Approximate values from a learned model for real and hypothetical materials.

ML-DFT-r2SCAN gives rhombohedral AlKSe2 [R-3m, No. 166] (evaluated at temperature T = 300 K) a C_V per unit volume of 1.60 MJ/(m³ K).
ML-r²SCAN shifted to the HSE06 gap predicts that triclinic Ba2SrB2O6 [P-1, No. 2] has a n(0) of 1.74.